These calculated values have been blurred a little, so none is exact

* periclase (MgO), titanium on the magnesium site next to an oxygen monovacancy: approximate HSE06 hybrid DFT charge-state transition level (+/0) under the CBM 2.21 eV